Estimates, from a fitted model

# ML-estimated bandgap [eV]; ML-estimated thermal conductivity [W/mK]; ML-estimated Debye temperature [kelvins]; ML-estimated indentation hardness [HV]; ML-estimated incompressibility [GPa]
Pr4Ti3O12 = 3.7 2.0 480 873 163
Be2Ga2SeS4 = 3.5 5.0 370 464 64
SbCr<sub>0.9</sub>V<sub>0.1</sub>S<sub>3</sub> = 0.9 1.1 280 227 44.2
Sr2GaSbO6 (Fm-3m) = 3.9 4.7 520 1193 174
BiOBr<sub>0.93</sub>I<sub>0.07</sub> = 2.4 0.9 160 130 41.9
Bi<sub>3</sub>Co<sub>3</sub>Sr<sub>2</sub>O<sub>11</sub> = 1.3 2.1 310 540 91
Br3Cl3.68CsF0.32Mo3 (P31c) = 2.7 0.69 130 127 14.2
AgAlP<sub>2</sub>O<sub>6</sub> = 5.3 2.6 500 927 96